Machine-learning estimates, not calculations

According to ML-estimated r²SCAN+rVV10, CuSe₂(101)/Fe(100) has a work of separation of 2.97 J/m². According to ML-estimated r²SCAN+rVV10, Fm-3m ThN(100) on Pnma PtSi(011) has a work of separation of 2.67 J/m². At the ML-estimated r²SCAN+rVV10 level, TiRe(111)/Hf₃Te₂(001) shows a work of separation of 1.93 J/m². At the ML-estimated r²SCAN+rVV10 level, Nb₃Al₂C(100)/Ti₅Se₄(110) shows a work of separation of 2.16 J/m². At the ML-estimated r²SCAN+rVV10 level, MnGa(001)/BaAgP(101̄0) (remark: this method failed a lab check: work of separation) shows a work of separation of 1.66 J/m². At the ML-estimated r²SCAN+rVV10 level, TiGe₂(111)/V₃Sn(100) shows a work of separation of 3.36 J/m². At the ML-estimated r²SCAN+rVV10 level, a Ca(001) coating on CaO(001) (remark: this method failed a lab check: a work of adhesion's change between two substrates) shows a work of separation of 0.53 J/m². According to ML-estimated r²SCAN+rVV10, I41/amd Sn(100) on P63/m Nb3S4(10-10) has a work of separation of 1.46 J/m². At the ML-estimated r²SCAN+rVV10 level, P63/mmc Sr(0001) on Pm-3m CuAu3(111) shows a work of separation of 2.3 J/m². According to ML-estimated r²SCAN+rVV10, C2/m Al2O3(100) on Cmc21 Rb2Se3(010) has a work of separation of 0.42 J/m². At the ML-estimated r²SCAN+rVV10 level, Ta₄AlC₃(0001)/AlN(0001)A (remark: this method failed a lab check: work of separation) shows a work of separation of 4.21 J/m². According to ML-estimated r²SCAN+rVV10, CoO(100)/Te(101̄0) has a work of separation of 0.58 J/m². According to ML-estimated r²SCAN+rVV10, ZrGe(110)/SiS₂(010) (remark: this method failed a lab check: work of separation) has a work of separation of 0.5 J/m². At the ML-estimated r²SCAN+rVV10 level, Ti₃AlN(100)/TiAl(101) shows a work of separation of 3.13 J/m². According to ML-estimated r²SCAN+rVV10, P63/mmc Re(10-10) on P63mc InN(10-10) (remark: this method failed a lab check: work of separation) has a work of separation of 2.98 J/m². At the ML-estimated r²SCAN+rVV10 level, I4/mmm Pt2Si(112) on C2/m Ga4GeO8(001) (remark: this method failed a lab check: work of separation) shows a work of separation of 1.29 J/m². At the ML-estimated r²SCAN+rVV10 level, AcH₂(110)/Nb₄O₅(100) shows a work of separation of 1.82 J/m². At the ML-estimated r²SCAN+rVV10 level, Hf₃Ge₂(111)/MnPt(110) shows a work of separation of 3.56 J/m². According to ML-estimated r²SCAN+rVV10, Ni₃C(112̄3)/Be(101̄0) has a work of separation of 4.18 J/m². According to ML-estimated r²SCAN+rVV10, Ti₂O₃(011̄2)/K₂SO₄(100) (remark: this method failed a lab check: work of separation) has a work of separation of 0.8 J/m². According to ML-estimated r²SCAN+rVV10, ZrSi₂(021)/Hf(0001) has a work of separation of 3.81 J/m². At the ML-estimated r²SCAN+rVV10 level, PtCoO₂(011̄2)/NiGe(001) shows a work of separation of 2.01 J/m². According to ML-estimated r²SCAN+rVV10, CuAlSe₂(101)/Sr₂ZnN₂(001) has a work of separation of 0.63 J/m². At the ML-estimated r²SCAN+rVV10 level, P4/mmm TaRu(110) on Fm-3m LaSb(100) shows a work of separation of 2.3 J/m².